| Crystal | Theory | Remark | Estimated Tauc gap [eV] |
|---|---|---|---|
| non-crystalline Si₀.₄₇Ba₀.₄Zr₀.₀₈Al₀.₀₅O₁.₅₈ | ML-r2SCAN with HSE06's shift | a learned potential made the glass; this method failed a lab check | 5.83 |
| amorphous Ta81Ca14Ti5 oxide | ML-r2SCAN with HSE06's shift | a learned potential made the glass; this method failed a lab check | 4.62 |
| amorphous Cu64Al13Mg12Na11 oxide | ML-r2SCAN with HSE06's shift | a learned potential made the glass; this method failed a lab check | 3.39 |
| amorphous Fe65Bi22Ge13 oxide | ML-r2SCAN with HSE06's shift | a learned potential made the glass; this method failed a lab check | 3.73 |
| non-crystalline Te₀.₄₁Se₀.₃₄Ge₀.₂₅ | ML-r2SCAN with HSE06's shift | a learned potential made the glass; this method failed a lab check | 0.92 |
| amorphous As30Sn12Te58 | ML-r2SCAN with HSE06's shift | a learned potential made the glass; this method failed a lab check | 0.46 |
| non-crystalline Al₀.₃₁Hf₀.₃₁Ta₀.₂₅In₀.₁₃O₁.₉ | ML-r2SCAN with HSE06's shift | a learned potential made the glass; this method failed a lab check | 4.85 |
| non-crystalline hafnium aluminum oxynitride (Hf₀.₅₁Al₀.₄₉O₀.₁₂₁N₁.₀₈₉) | ML-r2SCAN with HSE06's shift | a learned potential made the glass; this method failed a lab check | 3.19 |
| non-crystalline Zr₀.₅₄La₀.₂₃Ti₀.₂₃O₁.₈₉ | ML-r2SCAN with HSE06's shift | a learned potential made the glass; this method failed a lab check | 4.54 |
| non-crystalline Se₀.₅₄P₀.₄₆ | ML-r2SCAN with HSE06's shift | a learned potential made the glass; this method failed a lab check | 1.72 |
| amorphous P36B27Ba21Si16 oxide | ML-r2SCAN with HSE06's shift | a learned potential made the glass; this method failed a lab check | 7.13 |
| amorphous Ga59Zn15Ge16W10 oxide | ML-r2SCAN with HSE06's shift | a learned potential made the glass; this method failed a lab check | 3.97 |
| amorphous Ta65Ga18Ba17 oxide | ML-r2SCAN with HSE06's shift | a learned potential made the glass; this method failed a lab check | 4.84 |
| amorphous Sr34Au34Al32 oxide | ML-r2SCAN with HSE06's shift | a learned potential made the glass; this method failed a lab check | 3.69 |
| non-crystalline Al₀.₇₃P₀.₂₇O₁.₇₇ | ML-r2SCAN with HSE06's shift | a learned potential made the glass; this method failed a lab check | 6.40 |
| non-crystalline silicon yttrium boron aluminum oxynitride (Si₀.₄₁Y₀.₂₇B₀.₁₈Al₀.₁₄O₁.₃₀₄N₀.₂₆₇) | ML-r2SCAN with HSE06's shift | a learned potential made the glass; this method failed a lab check | 5.33 |
| non-crystalline Te₀.₈₉In₀.₀₇As₀.₀₄ | ML-r2SCAN with HSE06's shift | a learned potential made the glass; this method failed a lab check | 0.52 |
| amorphous Si63Al33Y4 oxide | ML-r2SCAN with HSE06's shift | a learned potential made the glass; this method failed a lab check | 6.58 |
| non-crystalline Zn₀.₆₁Sn₀.₂₁W₀.₁₈O₁.₅₇ | ML-r2SCAN with HSE06's shift | a learned potential made the glass; this method failed a lab check | 3.38 |
| non-crystalline Nb₀.₈La₀.₁₁Sr₀.₀₉O₂.₂₅ | ML-r2SCAN with HSE06's shift | a learned potential made the glass; this method failed a lab check | 4.29 |
| non-crystalline silicon zirconium aluminum oxynitride (Si₀.₈₁Zr₀.₁₁Al₀.₀₈O₁.₆₀₁N₀.₂₃₉) | ML-r2SCAN with HSE06's shift | a learned potential made the glass; this method failed a lab check | 4.98 |
| non-crystalline tellurium aluminum oxynitride (Te₀.₇₃Al₀.₂₇O₀.₂₆₆N₁.₀₆₆) | ML-r2SCAN with HSE06's shift | a learned potential made the glass; this method failed a lab check | 2.31 |
| non-crystalline Ta₀.₈₂W₀.₁₈O₂.₅₉ | ML-r2SCAN with HSE06's shift | a learned potential made the glass; this method failed a lab check | 4.28 |
| non-crystalline La₀.₄₃Si₀.₂₉Ta₀.₁₉Hf₀.₀₉O₁.₈₈ | ML-r2SCAN with HSE06's shift | a learned potential made the glass; this method failed a lab check | 5.41 |